Machine-learning estimates:

Task: estimate the ML-r²SCAN+rVV10 result for cubic Br₆Cs₂Np (#225).
Answer: formation energy -1.9 eV per atom

Task: estimate the ML-r²SCAN result for rhombohedral As₂B₁₂Bi₄W₆Zr₃ (#160).
Answer: formation energy -0.4 eV per atom